Machine-learning estimates, not calculations

HfZrO4 (Pc), Al on Hf's site next to Re on Hf's site, an ordered alloy
functional: ML-predicted HSE06
binding energy (energy released on pairing) for Al_Hf[-] + Re_Hf[-] ⇌ (Al_Hf–Re_Hf)[2-]: -0.03 eV

ZnTe (#216), Co hopping between interstitial positions, zinc-blende, +2 charge state
functional: estimated r2SCAN
migration barrier: 0.45 eV